Output of a DFT surrogate for materials that may not exist (not calculations):

Formula & Space group & Theory & Interband imaginary permittivity ε″ at 1.25 eV \\
\hline
Sc$_8$Bi$_3$Pd$_6$Au$_2$ & #166 & ML-r²SCAN & 22.4 \\
La3PdAu3 & P63mc & ML-r²SCAN & 31.6 \\
NiCu4Ge5 & P4/mmm & ML-r²SCAN & 32.1 \\
Pd$_2$Si$_3$Au & #65 & ML-r²SCAN & 25.0 \\
AuRu & Pm-3m & ML-r²SCAN & 50.4 \\
Ti$_4$Ni$_5$Zn & #123 & ML-r²SCAN & 15.9 \\
La$_2$Al$_{18}$Rh$_{15}$O & #194 & ML-r²SCAN & 28.1 \\
YPt4Al & Cmmm & ML-r²SCAN & 31.9 \\
RhCu2ZnY4 & R-3m & ML-r²SCAN & 13.6 \\
Cr5B2 & I4/mcm & ML-r²SCAN & 38.4 \\
pyrochlore iridate Y$_2$Ir$_2$O$_7$ & - & ML-r²SCAN & 1.63 \\
TbScSi$_3$ & #63 & ML-r²SCAN & 33.5 \\
MgCr3Te5As3 & I4/mmm & ML-r²SCAN & 15.2 \\
Mg$_2$Rh$_4$ZnGa$_3$ & #115 & ML-r²SCAN & 29.8 \\
Sr$_2$Hf$_3$Ti$_3$Zn$_3$Cu & #123 & ML-r²SCAN & 28.5 \\
Zr$_6$RhPd & #63 & ML-r²SCAN & 41.6 \\
HfNi$_2$B$_2$ & #139 & ML-r²SCAN & 30.7 \\
ErAsSe & #129 & ML-r²SCAN & 8.1 \\
VPd$_3$ & #141 & ML-r²SCAN & 43.8 \\
SrBi5 & Immm & ML-r2SCAN+rVV10 & 42.2 \\
Zr$_6$Al$_2$N & #225 & ML-r²SCAN & 27.4 \\
TiV3GeAu & F-43m & ML-r²SCAN & 33.4 \\
Ni$_3$Cu & #139 & ML-r²SCAN & 34.8 \\
Zr$_6$Sn$_5$Pt & #71 & ML-r²SCAN & 25.0 \\